Machine-learning estimates, not calculations

We ran estimated r2SCAN+rVV10 on I4/m Zr5Te4(110) on Im-3m V(100) and found that its work of separation is 2.2 J/m^2.

We ran estimated r2SCAN+rVV10 on YPd3(100) with a TaP(101) overlayer and found that its work of separation is 3.6 J/m^2.

When InGaO3(0001) with a Sr2Ru3O10(100) overlayer is calculated with estimated r2SCAN+rVV10 (remark: this method failed a lab check: work of separation), the work of separation is 1.1 J/m^2.

We ran estimated r2SCAN+rVV10 on Aem2 Bi2TeO5(100) on Fm-3m KF(100) and found that its work of separation is 0.4 J/m^2.

We ran estimated r2SCAN+rVV10 on Ca2ZnN2(001) with a WN(10-10) overlayer (remark: this method failed a lab check: work of separation) and found that its work of separation is 1 J/m^2.

We ran estimated r2SCAN+rVV10 on LaH2(111) with a PtAl(100) overlayer and found that its work of separation is 2.2 J/m^2.

We ran estimated r2SCAN+rVV10 on O-ended PdCoO2(0001) with a Ca(001) overlayer (remark: this method has passed no lab check, and failed one on pairs that react) and found that its work of separation is 4.9 J/m^2.

When ScAlCO(01-12) with a monoclinic HfO2(10-1) overlayer is calculated with estimated r2SCAN+rVV10, the work of separation is 1.6 J/m^2.

When TiB2(0001) with a ScSi(111) overlayer is calculated with estimated r2SCAN+rVV10, the work of separation is 3.9 J/m^2.

We ran estimated r2SCAN+rVV10 on NdSb(100) with a Mo5Ge3(110) overlayer and found that its work of separation is 1.9 J/m^2.

We ran estimated r2SCAN+rVV10 on Fddd TiGe2(001) on R-3m PdCoO2(0001) and found that its work of separation is 5.1 J/m^2.

When P42/mnm IrO2(101) on P63/mmc Ta2GaC(0001) is calculated with estimated r2SCAN+rVV10, the work of separation is 5.8 J/m^2.

When MgCN2(01-12) with a PbTe(100) overlayer is calculated with estimated r2SCAN+rVV10, the work of separation is 0.3 J/m^2.

We ran estimated r2SCAN+rVV10 on TaRu(101) with a NbSe2(0001) overlayer and found that its work of separation is 2.3 J/m^2.

When SrF2(110) with a Nb(110) overlayer is calculated with estimated r2SCAN+rVV10 (remark: this method failed a lab check: a work of adhesion's change between two substrates), the work of separation is 0.7 J/m^2.

We ran estimated r2SCAN+rVV10 on Nb5Ge3(110) with a Pt3Ge2(100) overlayer and found that its work of separation is 4.1 J/m^2.

When P42/mnm CrO2(100) on Pm-3m ScPt3(100) is calculated with estimated r2SCAN+rVV10, the work of separation is 2.6 J/m^2.

When P63/mmc Er(10-10) on Fd-3m Si(111) is calculated with estimated r2SCAN+rVV10 (remark: this method failed a lab check: work of separation), the work of separation is 3.2 J/m^2.

When I41/amd Sn(101) on Fm-3m Ca(111) is calculated with estimated r2SCAN+rVV10, the work of separation is 1.8 J/m^2.

When BaMgF4(010) with a NaCl(100) overlayer is calculated with estimated r2SCAN+rVV10, the work of separation is 0.6 J/m^2.

When Be(10-11) with an AuSn(0001) overlayer is calculated with estimated r2SCAN+rVV10, the work of separation is 2.6 J/m^2.

When Pnma BaI2(101) on I41/amd TiO2(101) is calculated with estimated r2SCAN+rVV10, the work of separation is 0.5 J/m^2.

We ran estimated r2SCAN+rVV10 on ScPdSb(110) with an Ir(111) overlayer (remark: this method failed a lab check: work of separation) and found that its work of separation is 3.3 J/m^2.

We ran estimated r2SCAN+rVV10 on BaAgP(10-10) with a LuNiSb(100) overlayer and found that its work of separation is 1.5 J/m^2.